ordered Ca2CoHf2.5Ti0.5O9 (C2/m, No. 12)
functional: ML-DFT (r2SCAN)
high-frequency relative permittivity: 4.23

2M-Ti2ZrCaO7
functional: ML-DFT (r2SCAN)
high-frequency relative permittivity: 4.40

FeCsOF3 (Pbam, No. 55)
functional: ML-hybrid DFT (HSE06)
high-frequency relative permittivity: 2.70

CuScSe2 (P21/c, No. 14)
functional: ML-hybrid DFT (HSE06)
high-frequency relative permittivity: 9.2

AgKRbSeF (Cmc21, No. 36)
functional: ML-DFT (r2SCAN)
optical dielectric constant calculated with r2SCAN: 4.27

K2BaCo3C12O12 (C2/c)
functional: ML-DFT (r2SCAN)
optical dielectric constant calculated with r2SCAN: 3.14

TiZnO3 (R-3, No. 148)
functional: ML-r2SCAN and HSE06
high-frequency relative permittivity: 4.80

BiNa2AsSe4 (C2, No. 5)
functional: ML-DFT (r2SCAN)
optical dielectric constant calculated with r2SCAN: 9.5

ZrBeO3 (R3c, No. 161)
functional: ML-hybrid DFT (HSE06)
high-frequency relative permittivity: 3.95

In3Cd3SbCl6 (P1, No. 1)
functional: ML-HSE06, on the structure from r2SCAN+rVV10
ion-clamped dielectric constant from the HSE06 hybrid functional: 5.34

SrGe2 (Pnma, No. 62)
functional: ML-DFT (r2SCAN)
high-frequency relative permittivity: 13.3

Al24Ga7ScN32 (C2/m, No. 12)
functional: ML-DFT (r2SCAN)
high-frequency relative permittivity: 4.61

Zn2P2O7 (P21/c, No. 14)
functional: ML-DFT (r2SCAN)
optical dielectric constant calculated with r2SCAN: 2.96

Rb2Li6BePb2O7 (I213)
functional: ML-DFT (r2SCAN)
high-frequency relative permittivity: 3.73

TaBeYO5 (C2/c, No. 15)
functional: ML-DFT (r2SCAN)
high-frequency relative permittivity: 4.16

PtNiF6 (R-3, No. 148)
functional: ML-DFT (r2SCAN)
high-frequency relative permittivity: 3.20

BeAl3As3O (Pmn21)
functional: ML-HSEsol
high-frequency relative permittivity: 7.21

Ga7AcN8 (P-3m1, No. 164)
functional: ML-r2SCANh
high-frequency relative permittivity: 5.70

Mn3AlO6 (Ia-3)
functional: ML-hybrid DFT (HSE06)
high-frequency relative permittivity: 4.81

SnZrMg2O6 (R3, No. 146)
functional: ML-hybrid DFT (HSE06)
high-frequency relative permittivity: 3.68

UAgTlS3 (Cmcm, No. 63)
functional: ML-DFT (r2SCAN)
optical dielectric constant calculated with r2SCAN: 7.58

ordered AgGaTe1.5S0.5 (C2, No. 5)
functional: ML-DFT (r2SCAN)
optical dielectric constant calculated with r2SCAN: 9.0

Sn2Rb2S3 (Cmce, No. 64)
functional: ML-hybrid DFT (HSE06)
high-frequency relative permittivity: 4.93

PaHTeSe (R3m)
functional: ML-hybrid DFT (HSE06)
high-frequency relative permittivity: 10.5

Ga2ZnN2 (R-3m, No. 166)
functional: ML-DFT (r2SCAN)
optical dielectric constant calculated with r2SCAN: 8.5

CuBaP2O7 (Pnma, No. 62)
functional: ML-r2SCAN and HSE06
high-frequency relative permittivity: 2.79

AlLi5O4 (P-42m, No. 111)
functional: ML-DFT (r2SCAN)
optical dielectric constant calculated with r2SCAN: 2.69

V3Ni3PI2O15 (P2/c)
functional: ML-hybrid DFT (HSE06)
high-frequency relative permittivity: 4.31

Ga3Lu3BN7 (Iba2, No. 45)
functional: ML-DFT (r2SCAN)
high-frequency relative permittivity: 6.24

RuI3 (Pmmn, No. 59)
functional: ML-r2SCAN and r2SCAN+rVV10
high-frequency relative permittivity: 9.1

CoAs2O6 (P-31m, No. 162)
functional: ML-DFT (r2SCAN)
optical dielectric constant calculated with r2SCAN: 4.17

NaYCd2F8 (P21)
functional: ML-DFT (r2SCAN)
high-frequency relative permittivity: 2.36